All results below come from a machine-learned surrogate that estimates what the named method would give; none is a calculation or measurement. Some random noise has been added.

For As on Si's site next to P on O's site in α-quartz SiO2 (P3221), the Eb for neutral pair from neutral constituents (positive if bound) expected from estimated HSE06 is 5.4 eV.
Turning to Bi on C's site next to Ca on Si's site in 4H-SiC (P63mc), the estimated HSE06 binding energy of the complex (isolated defects minus complex) for neutral defects amounts to 2.7 eV.
The estimated HSE06 result for the E$_b$ (energy released on pairing) for neutral pair from neutral constituents of an O-site vacancy paired with a substitutional Se impurity at the O site in beta-gallia is -0.4 eV.
Checked the estimated HSE06 pair dissociation energy (energy needed to split the neutral pair into isolated neutral defects) for a single Ni adatom adjacent to an added Pt atom on top of the layer in WSe2 monolayer and got 2.0 eV.
In estimated HSE06, the pair binding energy (neutral defects, isolated defects minus complex) associated with a N–Pt defect pair (N_C–Pt_Si) in 4H-SiC (P6_3mc, #186) is about 3.41 eV.
Density functional theory with estimated HSE06 puts the association energy (neutral defects, positive if bound) for the Mn_Sn-S_i associate in rutile SnO2 at 1.3 eV.
As for the vacancy–ruthenium complex (V_{Ga}–Ruᵢ) in zinc-blende GaP (No. 216), the binding energy of the complex (neutral defects, positive if bound) with estimated HSE06 comes out at 4.7 eV.
Property: pair binding energy (neutral charge states, negative if unbound); system: the Pd adatom paired with an extra Mo atom on the monolayer at nearest-neighbour distance in WSe2 monolayer; estimated HSE06 value: about 2.4 eV.
Using estimated HSE06, we find that the binding energy for neutral defects (positive means attraction) for a palladium interstitial defect neighboring silver replacing zinc (Pd_i–Ag_Zn) in ZnSe is 2.0 eV.
Estimated pairing energy (neutral defects, energy released on pairing) for a complex of a Mn interstitial and an O interstitial in cubic CdTe (estimated HSE06): 3.5 eV.
In the case of the (Co<sub>i</sub>–Sc<sub>i</sub>) defect complex in corundum (Al<sub>2</sub>O<sub>3</sub>), the binding energy E<sub>b</sub> (neutral pair from neutral constituents, positive means attraction) from estimated HSE06 is 1.78 eV.
Checked the estimated HSE06 pair stabilization energy (energy saved by combining two neutral defects into a neutral complex) for P occupying one S site immediately neighbouring the N_S substitutional defect in MoS2 monolayer and got 0.96 eV.
